Q: What does ML-r2SCAN give for TiPdSr2O6 (P21/c)?
A: The static dielectric constant is 46.7.

Task: estimate the ML-r2SCAN result for Al4Ag3TlO12 (Im-3).
Answer: bulk modulus 216 GPa

Q: What does ML-r2SCAN give for the V3Sb/AlGaN2 (000-1) interface?
A: The interface energy is 0.86 J/m².

Q: What does ML-r2SCAN give for ZrF4 (P4/n)?
A: The mean electron effective mass is 2.28 electron masses.